Surrogate-model predictions

monoclinic HfO2, interstitial Cu next to interstitial N by ML-HSE06 -> binding energy of the neutral pair 3.28 eV
4H-SiC (space group P63mc), B on C's site next to Ga on C's site by ML-HSE06 -> fixed-charge binding energy (q = -2) -0.44 eV